CuZn(110) bonded to CaO(001) by ML-r2SCAN+rVV10 with HSE06 band edges → electron barrier 2.9 eV
Ni(111) bonded to SnO<sub>2</sub>(101) by ML-r2SCAN+rVV10 with HSE06 band edges → electron barrier 0.1 eV
Tl(0001) bonded to YF<sub>3</sub>(111) by ML-r2SCAN+rVV10 with HSE06 band edges → electron barrier 3.7 eV
Rh(111) bonded to BaO-terminated BaSnO<sub>3</sub>(001) by ML-r2SCAN+rVV10 with HSE06 band edges → electron barrier 0.1 eV